Rough figures, taken from calculations and perturbed at random

Calculations on C(i) carrying total charge 0 in Ge (diamond-cubic, unpaired electrons: 2) with approximate r2SCAN yield a diffusion barrier (in all three dimensions) of 0.46 eV.
Calculations on mobile interstitial Ru carrying total charge +2 in AlN (wurtzite) with approximate HSE06 yield a long-range migration barrier (within the (0 0 1) plane) of 3.21 eV.
With approximate HSE, we obtain for vanadium migration by the interstitial mechanism in SiC (space group P63mc) (4H, charge 0, unpaired electrons: 1) (remark: The lowest form's or the saddle's largest moves, in the smaller cell and then in HSE06, add up to over 0.8 Å, so HSE06's value is less sure) a migration barrier (within the (0 0 1) plane) of 3.36 eV.
With approximate r2SCAN, we obtain for Be hopping via vacancies in YOF (space group R-3m) (rhombohedral, on Y's site, paired with a vacancy of Y, charge -4) (remark: The guest and the vacancy have formal charges of one sign, so they may repel, and be kept together only by the definition; The lowest form's or the saddle's largest moves, in the smaller cell and then in HSE06, add up to over 0.8 Å, so HSE06's value is less sure) a diffusion barrier (within the (0 0 1) plane) of 2.44 eV.
With approximate r2SCAN, we obtain for Sn_i^+2 in WS2 (bulk 2H) (remark: r2SCAN's barrier changed by -0.31 eV from the smaller supercell to the larger, so it may not be converged in the cell's size) a migration barrier (within the (0 0 1) plane) of 1.96 eV.
With approximate r2SCAN, we obtain for W on the Ta site paired with a Ta vacancy in TaC (space group Fm-3m) (rock-salt) a diffusion barrier (in all three dimensions) of 5.38 eV.
With approximate r2SCAN, we obtain for vacancy-mediated In_Cd (V_Cd partner) in the -1 charge state in CdTe (space group F-43m) (zinc-blende) a migration energy (in all three dimensions) of 1 eV.
Calculations on vacancy-assisted Mg on Hf sites (with V_Hf) with charge -6 in HfO2 (monoclinic) with approximate r2SCAN (remark: The guest and the vacancy have formal charges of one sign, so they may repel, and be kept together only by the definition) yield a diffusion barrier (along [0 0 1]) of 2.03 eV.
Calculations on Ge(i) with charge +2 in BN (hexagonal) with approximate r2SCAN yield an energy barrier for diffusion (excluding formation) (within the (0 0 1) plane) of 0.5 eV.
Calculations on the Ta_Rh-V_Rh pair in fcc Rh with approximate r2SCAN yield a migration barrier (in all three dimensions) of 1.54 eV.
Calculations on interstitial fluorine diffusion in TiO2 (space group I41/amd) (anatase, charge +1) with approximate r2SCAN (remark: At the highest saddle the closed shell isn't the lowest electronic state) yield a hopping barrier for long-range diffusion (within the (0 0 1) plane) of 3.16 eV.
Calculations on substitutional P on the N sublattice diffusing with a N vacancy, q = +1 in Si3N4 (β-phase) with approximate r2SCAN (remark: At the highest saddle the closed shell isn't the lowest electronic state) yield a migration enthalpy (along [0 0 1]) of 4.67 eV.